Surrogate-model predictions for materials that may not exist

| compound | symmetry | case | method | surface energy [J/m2] |
|---|---|---|---|---|
| triclinic Ca1 Co3 Ni8 O32 P8 | P1 | (001)-oriented surface | ML-r2SCAN+U | 0.82 |
| orthorhombic Ag1 Bi1 O2 | Pbca | (001)-oriented surface | ML-r2SCAN | 0.32 |